Approximate values from a learned model for materials that may not exist (not simulated directly).

Formula, Functional, Remark, Static dielectric constant
Ge₉Se₆₂Te₂₉ glass, ML-r²SCAN, a learned potential made the glass, 15.9
B₀.₅₉Si₀.₂₅Al₀.₀₉Ca₀.₀₇O₁.₅₉ glass, ML-r²SCAN, a learned potential made the glass, 4.47
amorphous Ag91Mg9 oxide, ML-r²SCAN, a learned potential made the glass, 17.3
Ga₇Ge₂₅S₄₅Sb₂₃ glass, ML-r²SCAN, a learned potential made the glass, 20.0
amorphous Au44Si40Ga16 oxide, ML-r²SCAN, a learned potential made the glass, 8.2
Ge₃₂Nb₂₆Te₄₂ glass, ML-r²SCAN, a learned potential made the glass, 21.2
Nb₃₁S₁₈Sb₉Se₄₂ glass, ML-r²SCAN, a learned potential made the glass, 18.4
"HfAlOxNy glass (Hf:Al = 84:16, O:N = 50:50)", ML-r²SCAN, a learned potential made the glass, 22.8
Si₀.₇₂P₀.₁₃Al₀.₁B₀.₀₅O₁.₉₉ glass, ML-r²SCAN, a learned potential made the glass, 4.00
Al₅₉H₄₁ glass (1.919 g/cc), ML-r²SCAN, a learned potential made the glass, 11.6
Ti₀.₄₈Zr₀.₃₅Si₀.₁₇O₂ glass, ML-r²SCAN, a learned potential made the glass, 20.2
Ge₃₄Se₃₀Si₃₆ glass, ML-r²SCAN, a learned potential made the glass, 14.7
As₂₃Ge₁₄In₄₇Sb₁₆ glass, ML-r²SCAN, a learned potential made the glass, 27.7
Hf₀.₉₁Nb₀.₀₉O₂.₀₄₅ glass, ML-r²SCAN, a learned potential made the glass, 19.8
Pb₀.₄₂Ti₀.₃₆Bi₀.₂₂O₁.₄₇ glass, ML-r²SCAN, a learned potential made the glass, 24.5
Si₀.₄₉Zr₀.₂₆Na₀.₂₅O₁.₆₂₅ glass, ML-r²SCAN, a learned potential made the glass, 8.3
Si₀.₇₆Al₀.₁₃Li₀.₀₆B₀.₀₅O₁.₈₂ glass, ML-r²SCAN, a learned potential made the glass, 4.32
Si₀.₇₂Ba₀.₁₈Zr₀.₁O₁.₈₂ glass, ML-r²SCAN, a learned potential made the glass, 7.19
amorphous Si82C11N7 at 2.320 g/cm³, ML-r²SCAN, a learned potential made the glass, 17.0
Ge₃₈Sb₉Se₁₅Te₃₈ glass, ML-r²SCAN, a learned potential made the glass, 30.7
Zn₀.₈₃Si₀.₁₇O₁.₁₇ glass, ML-r²SCAN, a learned potential made the glass, 10.7
Sn₀.₆₁Ba₀.₂₃Al₀.₁₆O₁.₆₉ glass, ML-r²SCAN, a learned potential made the glass, 13.2
amorphous Hf46Ti29Si25 oxide, ML-r²SCAN, a learned potential made the glass, 15.1
"SiAlBCaOxNy glass (Si:Al:B:Ca = 29:27:23:21, O:N = 90:10)", ML-r²SCAN, a learned potential made the glass, 7.14
amorphous As67In24Al9 oxide, ML-r²SCAN, a learned potential made the glass, 9.7
amorphous Hf70Ti15Sn15 oxide, ML-r²SCAN, a learned potential made the glass, 19.3
"silicon-carbon-hydrogen glass (20 at.% Si, 50 at.% C and 30 at.% H, 2.379 g/cc)", ML-r²SCAN, a learned potential made the glass, 9.3
amorphous Nb50Hf28Sc18Zn4 oxide, ML-r²SCAN, a learned potential made the glass, 21.1
Al₀.₄₇B₀.₃₆Zr₀.₁₇O₁.₅₈₅ glass, ML-r²SCAN, a learned potential made the glass, 8.8
amorphous Sr36Y30Te17Se17, ML-r²SCAN, a learned potential made the glass, 15.9
amorphous Si61Mg39 oxynitride with 28% N, ML-r²SCAN, a learned potential made the glass, 7.8
amorphous La59Zr24Mo17 oxynitride with 71% N, ML-r²SCAN, a learned potential made the glass, 27.3